Estimates, from a fitted model

For each compound: ML-estimated isotropic shear modulus [GPa]; ML-estimated Debye temperature [K]; ML-estimated Young's modulus [GPa]; ML-estimated melting point [K]
Ba2MgSb2 17.9, 190, 44.8, 1400
Bi1.98As0.02Se3 19.4, 180, 48.9, 960
S4SeZn2 19.9, 270, 51, 880
FeV2 96, 530, 247, 1900
HN3O8 (P21/c) 6.9, 250, 17.4, 300
InBMo 97, 420, 240, 1700
Al2Fe3Ge3O12 84, 610, 212, 1700
NbNi2P 88, 380, 242, 1700
Cu0.971Os0.029 50, 340, 136, 1300
CrFe2Ni (Fm-3m, cubic) 83, 470, 210, 1600
Mn2O4Te 30.1, 330, 76, 1300
Pd2Sb2ZnZr 38.1, 250, 103, 1300
Cl3HgSn 6.8, 130, 17.7, 450
HHoO5Se 35.9, 360, 93, 1100
CoCu2Ti 61, 380, 168, 1300
LaAlTc (Cmcm) 31.6, 220, 85, 1400
Ti0.95Sc0.05B1.97 252, 1200, 559, 3400
TaNiMo 100, 360, 278, 2100
HfBe6V2Ge3O19 57, 560, 150, 1500
CaIn3Na3Te7 12.5, 160, 32.0, 980
AlCu2Hf 59, 310, 154, 1600
Mg0.84Os1.16Si0.49Sn0.5Bi0.01 78, 320, 196, 1700
Bi0.9Ni0.1 12.2, 110, 35.0, 540
Hf0.99Ti0.01C0.967 194, 570, 449, 4100